ML estimates for materials that may not exist.

crystal & space group & theory & remark & result \\
\hline
a-Cu$_{0.78}$Fe$_{0.15}$B$_{0.07}$ & - & ML-r2SCAN meta-GGA & a learned potential made the glass & material density 8.49 g/cm³ \\
InAs$_{0.25}$P$_{0.75}$/In$_{0.375}$Al$_{0.625}$As$_{0.5}$Sb$_{0.5}$ heterojunction on GaAs(110) & - & ML-HSE06+SOC & this method failed a lab check & ΔE$_{c}$ (second layer relative to the first layer) 0.26 eV \\
CoPt$_{3}$O$_{6}$ & Cmmm & ML-HSE06, on the structure from r²SCAN+U & - & electronic contribution to the relative permittivity at the HSE06 level 8.5 \\
Ge$_{3}$S$_{5}$ & Pmmn & ML-r2SCAN meta-GGA & - & shear modulus 11.9 GPa \\
Tl3Bi2SbTe3 & P1 & ML-HSE06 hybrid DFT & - & high-frequency dielectric constant ε$_{∞}$ 22.4 \\
CuAg$_{2}$In$_{2}$ & C2/c & ML-r2SCAN meta-GGA & - & shear modulus 25.2 GPa \\
Na$_{2}$B$_{4}$N$_{5}$H & Pnma & ML-r2SCAN meta-GGA & - & electron effective mass m* 0.65 m₀ \\
Ba$_{6}$As$_{2}$PN & P2$_{1}$/c & ML-r²SCAN+rVV10 & - & hole eff. mass 1.62 m₀ \\